# ML estimates (not first-principles results)

| Formula | Symmetry | Functional | max. plasma freq. [eV] |
|---|---|---|---|
| Sc₆Ag₂Au | Immm, No. 71 | ML-r2SCAN | 1.80 |
| LaIn5Ge4Mo11W3 | Cmm2 | ML-r2SCAN | 2.82 |
| MgZnGa₂CuAg | R3m, No. 160 | ML-r2SCAN | 7.87 |
| Sc8Ga3NiP3Au | P4/mmm | ML-r2SCAN | 2.97 |
| Pd2MgPt4Ge3 | P-4m2 | ML-r2SCAN | 4.80 |
| Ni3Pd11Sb2 | C2/m | ML-r2SCAN | 3.63 |
| Mn₃Ga₁₂Sb | P4/mmm, No. 123 | ML-r2SCAN | 4.58 |
| YFe3Re4 | P63/m | ML-r2SCAN | 2.75 |
| AuSnSe₂ | P4/nmm, No. 129 | ML-r2SCAN+rVV10 | 5.31 |
| Pa₂NiAg₃Al₄ | P4̄m2, No. 115 | ML-r2SCAN | 3.86 |
| Y4RuAs2 | Cmcm | ML-r2SCAN+rVV10 | 2.40 |
| Cr2CuC | R3m | ML-r2SCAN | 3.47 |
| Ca₆Cr₁₀In₂₄Mo₂Pd₃ | Pccm, No. 49 | ML-r2SCAN | 3.10 |
| GaPd | Pbca, No. 61 | ML-r2SCAN | 4.96 |
| SrAlIn₃ | C2/m, No. 12 | ML-r2SCAN | 5.12 |
| LaPd5Au2 | I4/mmm | ML-r2SCAN | 3.97 |
| Zr₂Tc₂C₃ | C2/m, No. 12 | ML-r2SCAN | 3.57 |
| ordered Sr₁.₅Ca₃.₅Pd₂ | C2/m, No. 12 | ML-r2SCAN | 2.54 |
| La3Al | P31m | ML-r2SCAN | 2.21 |
| CaTaB₄ | Pbam, No. 55 | ML-r2SCAN | 3.92 |
| Co6Ge2Si | P-62m | ML-r2SCAN | 2.79 |
| Ba₂NiC₃ | P2₁/c, No. 14 | ML-r2SCAN | 1.77 |
| Mn5Co6Al | Cmmm | ML-r2SCAN | 3.03 |
| TiIr3Ga | C2/c | ML-r2SCAN | 3.93 |
| Ga₆CuTe | C2/m, No. 12 | ML-r2SCAN | 6.41 |
| HfPt₂Cu | I4/mmm, No. 139 | ML-r2SCAN | 6.84 |
| Ho₂Mg₆Pd | P6/mmm, No. 191 | ML-r2SCAN | 4.96 |
| Ag₁₆B₈Pd₉Au₃ | P3m1, No. 156 | ML-r2SCAN | 4.87 |
| YAuB4 | Immm | ML-r2SCAN | 4.76 |
| Nb₂Al₃Co | P6₃/mmc, No. 194 | ML-r2SCAN | 2.84 |
| Ca2Ag4Sn5 | Immm | ML-r2SCAN | 5.26 |
| TaMn₃Al₆Ni₄Rh₁₃ | P4/mmm, No. 123 | ML-r2SCAN | 3.40 |